Output of a DFT surrogate for materials that may not exist

Calculations on orthorhombic NbRhTa [#44] with ML-r²SCAN yield an interband ε2 (0.75 eV) of 61.